Neural-network predictions for materials that may not exist (not first-principles results):

At the ML-r²SCAN level, BaCa<sub>3</sub>Zr<sub>19</sub>PoO<sub>44</sub> (P4/mmm) shows a m<sub>e</sub>*[001] of 5 m_e.

At the ML-r²SCAN level, Zn<sub>2</sub>Ag<sub>4</sub>GeSe<sub>2</sub>F<sub>20</sub> (P1) shows a m<sub>e</sub>*[001] of 4 m_e.

According to ML-r2SCAN+U, CaMnZnFeO<sub>5</sub> (Cmcm) has a m<sub>e</sub>*[001] of 1.8 m_e.

According to ML-r2SCAN+rVV10, HgAu<sub>3</sub>I<sub>3</sub> (C2/m) has a m<sub>e</sub>*[001] of 0.4 m_e.